Approximate values from a learned model for real and hypothetical materials (not calculations)

Within ML-r2SCAN+rVV10 with HSE06 band edges, the Ba2ZnAs2(010) (Ibam)/K3OI(100) (Pm-3m) interface, lattice match 2 is found to have a valence band lineup (Ba2ZnAs2 measured from K3OI) of 1.60 eV.
Within ML-r2SCAN+rVV10 with HSE06 band edges, the Sr3Sn2O7(100) (Cmcm)/RbAlF4(001) (P4/mbm) interface is found to have a valence band lineup (Sr3Sn2O7 measured from RbAlF4) of 3.16 eV.
the CdF2(111) (Fm-3m)/Mg2Sn(110) (Fm-3m) interface was studied in ML-r2SCAN+rVV10 with HSE06 band edges, where its valence band lineup (CdF2 measured from Mg2Sn) equals -5.24 eV.
the ZnGeN2(010) (Pna21)/Sr3V2O8(01-12) (R-3m) interface was studied in ML-r2SCAN+rVV10 with HSE06 band edges, where its valence band lineup (ZnGeN2 measured from Sr3V2O8) equals 1.81 eV.
I-42d ZnSnSb2(101) on I41/a CaWO4(001) was studied in ML-r2SCAN+rVV10 with HSE06 band edges, where its valence band lineup (ZnSnSb2 measured from CaWO4) equals 4.47 eV.
the KN3(112) (I4/mcm)/AlSb(110) (F-43m) interface was studied in ML-r2SCAN+rVV10 with HSE06 band edges, where its valence band lineup (KN3 measured from AlSb) equals -3.00 eV.
Within ML-r2SCAN+rVV10 with HSE06 band edges, the ZnSe(110) (F-43m)/CsPbCl3(010) (Pnma) interface, lattice match 2 is found to have a valence band lineup (ZnSe measured from CsPbCl3) of 0.10 eV.
the Ca3BiN(100) (Pm-3m)/ZnO(11-20) (P63mc) interface was studied in ML-r2SCAN+rVV10 with HSE06 band edges, where its valence band lineup (Ca3BiN measured from ZnO) equals 2.96 eV.